Estimates from a network trained on simulations (not calculations):

At the ML-HSE06 level, chalcopyrite GaSb₀.₅As₀.₅(101) (from the bulk band edges) shows an ionization energy of 4.83 eV. According to ML-r2SCAN+rVV10, Mg₂Sn₂SbP₃(100) in C2, #5 (from the bulk band edges) has an ionization energy of 5.41 eV. According to ML-r2SCAN+rVV10, Be₂SnGeSb₄(114) in I4̄, #82 (from the bulk band edges) has an ionization energy of 4.65 eV. At the ML-r2SCAN+rVV10 level, Cd₂S₃(001) in Pnma, #62 (from the bulk band edges) shows an ionization energy of 5.63 eV.